Machine-learning estimates, not calculations

Within surrogate HSE06, B on C's site next to Sn on C's site in 4H-SiC (remark: shallow levels aren't counted) is found to have a +1/0 level, VBM-referenced of 1.07 eV.

The B_Hf-Ti_Hf pair in monoclinic HfO2 in P21/c was studied in ML-HSE06 (remark: shallow levels aren't counted), where its transition level above valence band (-3/-4) equals 5.67 eV.